According to ML-r2SCAN, CaMg3InGe3 (C2/m) has an estimated band gap of 0.0 eV.